We used a machine-learned model to estimate what the named method would give for every value below; these are not calculations or measurements. Some random noise has been added.

For a defect pair in ZnO (P63mc) with interstitial Na next to C at a site normally held by O, the neutral complex binding energy at the estimated HSE06 level of theory is about 1.86 eV.
The estimated HSE06 data give the defect-pair binding energy (all species neutral, positive for attraction) for interstitial Cu and an extra Ru atom between lattice sites in adjacent positions in the GaAs lattice as about 0.7 eV.
In the estimated HSE06 description of zinc-blende BAs with one H atom in an interstitial position sitting right next to O occupying one As site, the neutral-pair binding energy is 3.09 eV.
Note that the estimated HSE06 pair binding energy (energy of the isolated neutral defects minus that of the neutral pair) for the first-neighbour pair formed by the Ni_La substitutional defect and an extra Al atom between lattice sites in LaAlO3 (R-3c) is 5.50 eV.
For Ge occupying one Zr site immediately neighbouring a single Sb atom replacing Zr in monoclinic ZrO2, the pair binding energy (neutral charge states, negative if unbound) expected from estimated HSE06 is about 0.66 eV.
As for one Ti atom in an interstitial position and an interstitial Ta atom on neighbouring sites in bixbyite Y2O3, the neutral binding energy (referenced to the two isolated neutral defects, positive if pairing is favoured) with estimated HSE06 comes out at about 1.3 eV.
According to estimated HSE06, the pairwise binding energy for the nearest-neighbour pair of Hf occupying one Mg site and an interstitial Pt atom in MgO (remark: all defects neutral) equals 2.14 eV.
According to estimated HSE06, the defect-pair binding energy (all species neutral, positive for attraction) for CaF2 (Fm-3m) with one Hf atom in place of a host Ca atom sitting right next to Se at a site normally held by F equals about 5.63 eV.
The estimated HSE06 data give the pairwise binding energy for C on the As sublattice next to the H interstitial in zinc-blende BAs (remark: all defects neutral) as about 2.81 eV.
Checked the estimated HSE06 pair dissociation energy (energy needed to split the neutral pair into isolated neutral defects) for an extra Zn atom between lattice sites and a single Pt atom replacing La side by side in hexagonal La2O3 and got 2.8 eV.
In estimated HSE06, the binding energy (separated minus paired, all defects neutral) associated with a complex of an interstitial W atom and one Te atom in place of a host O atom at nearest-neighbour separation in monoclinic HfO2 is 0.4 eV.
According to estimated HSE06, the pair binding strength (energy by which the neutral pair lies below its separate neutral constituents) for the first-neighbour pair formed by Bi occupying one Sr site and C at an interstitial site in SrTiO3 equals about 2.27 eV.
Density functional theory with estimated HSE06 puts the pair stabilization energy (energy saved by combining two neutral defects into a neutral complex) for a defect pair in monolayer WSe2 with substitutional Cl on the Se site next to a single O adatom at 2.53 eV.
